Approximate values from a learned model for possibly hypothetical materials (not calculations)

| Crystal | Symmetry | Case | Functional | Remark | Result |
|---|---|---|---|---|---|
| Sc2Nb3Ga3 | Amm2 | (231) face | ML-DFT-r2SCAN | - | surface energy σ 1.8 J/m^2 |
| NbRh on diamond(110) | - | - | ML-r2SCAN with HSE06 band edges | this method failed a lab check | electron injection barrier 4.3 eV |
| TiSiTe3 | Imm2 | (110) face | an ML model of the study of adsorption in HSE06+D4 (starting from r2SCAN's structures) | - | E_ads of OH (HSE06+D4) -0.5 eV |
| YCuGa2 | Pnma | - | ML-DFT-r2SCAN | - | plasma frequency 2.3 eV |
| Li4AcMgAl3P6 | Fddd | (113) surface | ML-DFT-r2SCAN | - | VBM depth below vacuum 4.4 eV |
| La(110) [Fm-3m] covered by Mo(111) [Im-3m], fit 2 | - | - | ML-r2SCAN+rVV10 | this method failed a lab check | work of separation W_sep 3.2 J/m^2 |
| Ni2Si(100)–Pt(001) interface | - | - | ML-r2SCAN+rVV10 | this method failed a lab check | work of separation W_sep 4.2 J/m^2 |
| YHfSb2 | Pnma | (014) face | ML-DFT-r2SCAN | - | electron work function 4.0 eV |
| Cmce BaSiN2(010) on R-3c Al2O3(01-12) | - | - | ML-r2SCAN+rVV10 | this method failed a lab check | work of separation W_sep 0.7 J/m^2 |
| YVO4(110)–NiAl(110) interface | - | - | ML-r2SCAN+rVV10 with HSE06 band edges | - | electron injection barrier 0.3 eV |
| Sr4Ca9GeN10 | Pna21 | (100) face, from the bulk band edges | ML-DFT-r2SCAN | - | VBM depth below vacuum 2.3 eV |
| SrNiGe3 | I4mm | - | ML-DFT-r2SCAN | - | electrical resistivity at 300 K 19 micro-ohm cm |
| Ga3Ag3SnS8 | P63mc | - | ML-DFT-r2SCAN | - | predicted band gap E_g 0.4 eV |
| Zr3Ta6C8 | P-31m | (2-1-11) face | ML-RPBE | - | RPBE E_ad(NH3) -0.8 eV |
| P-6m2 WC(10-10) on P41212 SiO2(101) | - | - | ML-r2SCAN+rVV10 | this method failed a lab check | work of separation W_sep 2.0 J/m^2 |
| LiPrZn2Al2 | Cmmm | - | ML-DFT-r2SCAN | - | electrical resistivity at 300 K 27 micro-ohm cm |